Estimates, from a fitted model

Each compound, then its ML-estimated volume per atom [Å³]
CoRe2S4, 16.7
Sr8GeC3S6O22, 14.8
FeBP2K5NO9, 15.3
Rb2Si4CuO10, 15.1
MgHg(SCN)4, 19.9
Mo3Mn2Na2O12, 14.3
HoFe5CoO10, 11.0
SrNaBO3 (P21/c), 12.4